ML estimates for possibly hypothetical materials (not first-principles results):

With ML-r²SCAN+rVV10 with HSE06 band edges, we obtain for AgMg(110) on Sr2TiO4(001) (K2NiF4 structure) a Schottky barrier Φn of 0.25 eV. With ML-optB86b-vdW, we obtain for strontium hydride (SrH₂) [Pnma] a predicted band gap Eg of 3.28 eV. Calculations on the a-HfO₂–largely disordered AuLa interface with ML-DFT-r2SCAN (remark: a learned potential made the glass) yield an unrelaxed Wad of 3.26 J m⁻². With ML-DFT-r2SCAN, we obtain for the (301) surface of Ge8Pd [I4/mmm] an oxygen adsorption energy calculated with the r²SCAN functional of -0.15 eV. Calculations on Co₂InSe₂ [I4̄2d] with ML-r²SCAN+rVV10 yield an intraband plasma frequency of 0.98 eV. With ML-r²SCAN and PBEsol+U, we obtain for Al2Zn2SbRuS8 [P1] a static dielectric constant of 14.9. With ML-DFT-r2SCAN, we obtain for a neutral Cu vacancy in Cu2AgAl2 [P4/mbm] (Cu-rich) a ΔEf of 0.48 eV. With ML-DFT-r2SCAN, we obtain for Ni₆Zn₅Sn [Cmmm] a bulk modulus B of 165 GPa. Calculations on crystalline W3AlN4 on amorphous HfSiO4 with 4.5 O/nm² between them with ML-DFT-r2SCAN (remark: a learned potential made the glass; this method failed a lab check) yield an effective metal work function of 4.82 eV. With ML-DFT-PBEsol, we obtain for Ti₄C₅ [I4/m] an electrical resistivity at 300 K of 20.5 μΩ cm. With ML-r²SCAN with HSE06 band edges, we obtain for the point defect N_O in SrSi₂O₅ [Pnma] (under the most favorable growth conditions for the defect) (remark: further charges may be stable) a defect formation energy at mid-gap of 1.75 eV. With ML-DFT-r2SCAN, we obtain for a dilute Zr solute in Ni [P6/mmm] a solution energy relative to the elemental solute of -0.72 eV. With ML-HSE06 + spin-orbit coupling, we obtain for the GaAs₀.₃₁₂₅Sb₀.₆₈₇₅/GaAs₀.₅Sb₀.₅ heterojunction on a (001) GaSb substrate (remark: this method failed a lab check) a valence band discontinuity ΔEv (positive if higher in the first layer) of 0.05 eV. Calculations on the point defect Ag_Zn in Zn₂SeS [P4̄m2] (under the most favorable growth conditions for the defect) with ML-r²SCAN with HSE06 band edges (remark: further charges may be stable) yield a defect formation energy at mid-gap of 0.29 eV. Calculations on the point defect V_Sb in potassium antimonide (K₃Sb) [P6₃/mmc] (under the most favorable growth conditions for the defect) with ML-r²SCAN+rVV10 with HSE06 band edges (remark: further charges may be stable) yield a defect formation energy at mid-gap of 0.21 eV. Calculations on the a-Al₂O₃–crystalline ReTa interface, with 2 O/nm² at the interface with ML-DFT-r2SCAN (remark: a learned potential made the glass) yield an unrelaxed Wad of 2.65 J m⁻².